| Formula | Symmetry | Theory | Estimated energy gap [eV] |
|---|---|---|---|
| BaZnF4 | I41/a | ML-HSE06 | 7.61 |